Formula & Symmetry & Functional & Specific surface energy [J/m2] \\
\hline
(10-11)-oriented ScLa3BaSi3O13 surface & P63 & ML-r2SCAN & 1.21 \\
(01-11)-oriented Sc2SCl2 surface & P3m1 & ML-r2SCAN+rVV10 & 0.39 \\
(10-1)-oriented CoLiSi2O6 surface & C2/c & ML-r2SCAN & 1.31 \\
(111)-oriented TeSe3O9 surface & Cc & ML-r2SCAN & 0.31 \\